orthorhombic YNbSi (Cmcm) / ML-r2SCAN / interband part of Im ε(ω) at a photon energy of 0.5 eV 30.4
orthorhombic Sr₂Pd₂O (C222₁) / ML-r2SCAN / interband part of Im ε(ω) at a photon energy of 0.5 eV 23.0
tetragonal Ti₁₂Ni₂C₇N (I-4m2) / ML-r2SCAN / interband part of Im ε(ω) at a photon energy of 0.5 eV 62
Nb12Ir2PdRh6Au3 (Cmm2) / ML-r2SCAN / interband part of Im ε(ω) at a photon energy of 0.5 eV 112